Calculated results with some random noise added

With approximate HSE06, we obtain for the N-on-O substitution paired with the Ca_Zr substitutional defect at nearest-neighbour distance in monoclinic ZrO2 a pair binding energy for a Fermi level at the conduction band's bottom of -0.88 eV.

With approximate HSE06, we obtain for a nearest-neighbor pair of an extra, interstitial fluorine atom and substitutional phosphorus on the silicon sublattice in alpha-quartz SiO2 (remark: F_i can rearrange into a lower defect) a complex binding energy for total charge +1 of 0.05 eV.

With approximate HSE06, we obtain for the first-neighbour pair formed by the Ga vacancy and the Si-on-Ga substitution in ZB GaAs a thermodynamic 0/-1 level above the valence band of 0.12 eV.

With approximate HSE06, we obtain for a Sr atom occupying a Hf site next to the O vacancy in monoclinic HfO2 in P21/c a position of the -1/-2 level above the VBM of 4.54 eV.